Cr3MnB4 (space group P23), (110) surface
functional: an ML model of the study of adsorption in HSE06 (starting from r2SCAN's structures)
ΔE$_{ads}$(OH) at the HSE06 level: -0.98 eV

bilayer NaNH3I
functional: ML-r2SCAN+rVV10
remark: this method failed a lab check
ideal work of separation: 0.280 J/m^2

tetragonal Zr$_4$BN (space group I$\bar{4}$m2, #119)
functional: ML-r2SCAN
bulk elastic modulus: 139 GPa

monoclinic NaTlTeBr$_6$ (space group P2$_1$/c, #14)
functional: ML-r2SCAN+rVV10
formation energy per atom: -0.81 eV per atom

ScNiBi(110)/cubic Al$_2$O$_3$(110) heterointerface
functional: ML-r2SCAN+rVV10 with HSE06 band edges
valence band lineup (ScNiBi measured from Al$_2$O$_3$): 4.75 eV

Al3O4 (space group R3), neutral O vacancy, O-rich
functional: ML-r2SCAN
formation energy: 6.26 eV

cubic ScCs$_2$NaF$_6$ (space group Fm$\bar{3}$m, #225)
functional: ML-r2SCAN+U
hole mass: 9.5 m0

ZrO$_2$ in bilayer form
functional: ML-r2SCAN+rVV10
remark: this method failed a lab check
ideal work of separation: 0.399 J/m^2

monoclinic Sr$_3$In$_2$Nb$_4$S$_{16}$ (space group P2$_1$/c, #14), at 300 K
functional: ML-r2SCAN
phonon thermal conductivity of the isotopically pure crystal: 0.81 W/mK

Li7CoN4 (space group P42/nmc)
functional: ML-r2SCAN
total (electronic + ionic) dielectric constant: 16.0

WB$_2$(10$\bar{1}$2) with an YIr$_2$(110) overlayer
functional: ML-r2SCAN+rVV10
remark: this method failed a lab check
work of separation W$_{sep}$: 4.38 J/m^2

Sm2Be2GeO7 (space group P1)
functional: ML-PBEsol+U
remark: without LO-TO splitting
highest Γ-point phonon frequency: 911 cm-1

monoclinic ScYSr$_2$O$_5$ (space group C2/c, #15)
functional: ML-r2SCAN
formation energy per atom: -3.47 eV per atom

monoclinic Pd$_2$Ni$_2$VBe$_3$Ge$_4$ (space group C2/m, #12)
functional: ML-r2SCAN
predicted bandgap energy: 0.00 eV

monoclinic Tl$_2$S$_3$ (space group C2/c, #15), (10$\bar{1}$) face, from the bulk band edges
functional: ML-r2SCAN+rVV10
E$_{vac}$ − E$_{VBM}$: 4.80 eV

hexagonal W$_6$TaCsS$_{14}$ (space group P$\bar{6}$, #174)
functional: ML-r2SCAN+rVV10
remark: without LO-TO splitting
highest Γ-point phonon frequency: 440 cm-1

trigonal Al$_2$MgCaTe$_2$S$_3$ (space group P3m1, #156), interstitial hydrogen
functional: an ML model of the study of a defect (r2SCAN+rVV10, against HSE06's band edges)
remark: further charges may be stable
mid-gap defect formation energy in the most favourable chemical-potential limit: 1.26 eV

rhombohedral Sb (space group R$\bar{3}$m, #166), Al at infinite dilution
functional: ML-r2SCAN+rVV10
ΔH$_{sol}$ (elemental solute reference): 0.34 eV

orthorhombic RhLaS$_3$ (space group Pnma, #62), (001) face
functional: ML-r2SCAN+rVV10
E$_{vac}$ − E$_{VBM}$: 5.24 eV

orthorhombic Rh$_4$TaMg$_3$ (space group Pmmm, #47)
functional: ML-r2SCAN
ω$_p$: 3.78 eV

monoclinic SnBa$_2$S$_4$ (space group P2$_1$/c, #14)
functional: ML-r2SCAN and r2SCAN+rVV10
optical dielectric constant: 4.96

rhombohedral Sc$_3$Pr$_9$As$_4$O$_{24}$ (space group R$\bar{3}$, #148)
functional: ML-r2SCAN
remark: without LO-TO splitting
highest Γ-point phonon frequency: 746 cm-1

tetragonal Sn$_{10}$Te$_3$Se$_{15}$S$_2$ (space group I4mm, #107)
functional: ML-r2SCAN+rVV10
bulk elastic modulus: 32.1 GPa

amorphous SiO$_2$–La$_2$O$_3$–SrO (49.7 mol% SiO$_2$, 24.2 mol% La$_2$O$_3$, 26.1 mol% SrO)
functional: an ML model of a learned potential
ρ: 4.58 g cm⁻³